Estimated by a model fitted to DFT

Cd(0001) on Ta2Si(101) (CuAl2 structure) by surrogate r2SCAN+rVV10 (remark: this method has passed no lab check, and failed one on pairs that react) -> separation work 2.06 J/m²
Al (111) bonded to Mg-terminated MgB2 (0001) by surrogate r2SCAN+rVV10 (remark: this method has passed no lab check, and failed one on pairs that react) -> separation work 1.83 J/m²
Fm-3m Au(111) on P6322 Ni3N(0001) by surrogate r2SCAN+rVV10 -> ideal work of separation (W_sep) 3.39 J/m²
SrPd5 (10-10)/Ru4Si3 (010) interface by surrogate r2SCAN+rVV10 -> ideal work of separation (W_sep) 3.75 J/m²
NbTe4 (111)/Ta (100) interface by surrogate r2SCAN+rVV10 -> ideal work of separation (W_sep) 3.1 J/m²
ZnSnF6 (01-12)/CuGaS2 (103) interface by surrogate r2SCAN+rVV10 -> ideal work of separation (W_sep) 0.42 J/m²
Pm-3m Sc3InN(110) on P-4m2 Ga2AsP(112) [zincblende (110)] by surrogate r2SCAN+rVV10 (remark: this method failed a lab check: work of separation) -> ideal work of separation (W_sep) 1.93 J/m²
NbIr3 (100)/PtP2 (100) interface by surrogate r2SCAN+rVV10 (remark: this method failed a lab check: work of separation) -> ideal work of separation (W_sep) 4.53 J/m²